ML-r2SCAN with HSE06 band edges predicts that the HfRh–ZnS (001) interface (remark: this method failed a lab check) has an n-type SBH of 0.93 eV.